# ML estimates for real and hypothetical materials

Crystal	Symmetry	Case	Theory	Remark	Result
NbRh7	Fm-3m	-	ML-r²SCAN	-	resistivity at 300 K 9.8 μΩ cm
a-Si18.2Ta6.6Zr5.9Pb2.3O67	-	-	ML-r²SCAN	a learned potential made the glass	static dielectric constant 8.7
monolayer PbI2/Mg(10-10)	-	-	ML-r²SCAN+rVV10 with HSE06 band edges	this method failed a lab check	electron barrier -0.40 eV
amorphous W60H31N9 at 1.867 g/cm³	-	-	ML-r²SCAN+rVV10	a learned potential made the glass	formation energy 0.29 eV/atom
Ti3WC4	Cmmm	(001) facet	ML-r²SCAN	-	work function 3.87 eV
P4/nmm CaHBr(001)/Pm-3m BaSnO3(110), coincidence cell 2	-	-	ML-r²SCAN+rVV10 with HSE06 band edges	-	valence offset (film less substrate) 0.67 eV
Y3SmCr4O12	Pmc2_1	-	ML-r²SCAN+U, with HSE06's ε∞	-	static dielectric constant 15.9
amorphous Si41As22Se37	-	-	ML-r²SCAN+rVV10	a learned potential made the glass	Young's modulus 30.5 GPa
a-GeAsSb (atomic ratio Ge:As:Sb = 20:25:55)	-	-	ML-r²SCAN with HSE06's shift	a learned potential made the glass; this method failed a lab check	predicted Tauc gap 0.27 eV
Na3Cu2Mo3O13	Pm	-	ML-r²SCAN+U and HSE06	-	static dielectric constant 9.9
Rb2K2BeAs2	P21/c	(210) surface, from the bulk band edges	ML-r²SCAN+rVV10	-	ionization potential 2.48 eV
CuMg2TeO6	P1	-	ML-HSE06	-	predicted band gap 3.56 eV
a-InAsTe (atomic ratio In:As:Te = 2:10:88)	-	-	ML-r²SCAN+rVV10	a learned potential made the glass	formation energy 0.11 eV/atom
ScAl2Fe3O9	P3	(11-22) facet	ML-r²SCAN+U	-	ionization potential 6.19 eV
NiZn	Pmma	(100) facet	ML-r²SCAN	-	work function 4.77 eV
PtO2	Pnnm	Ni on Pt's site	ML-r²SCAN with HSE06 band edges	further charges may be stable	transition level above valence band (0/-1) 0.73 eV